Surrogate-model predictions

Q: What does ML-predicted r2SCAN give for vanadium hopping between interstitial positions in monoclinic HfO2 (q=+1)?
A: The migration barrier is 2.88 eV.